Output of a DFT surrogate for known or invented materials (not calculations)

We ran ML-DFT-r2SCAN on SrCuAu₂ (#166) and found that its plasma frequency is 5.35 eV. We ran ML-DFT-r2SCAN on an YSn₃ contact on 6H-SiC(000-1) and found that its interface energy is 1.26 J/m².